# Approximate values from a learned model for known or invented materials (not calculations)

## PSnTe₂Y₄ (space group P2/m, No. 10), (001) slab
ML-r2SCAN results
E_ads(O) from r2SCAN: -2.04 eV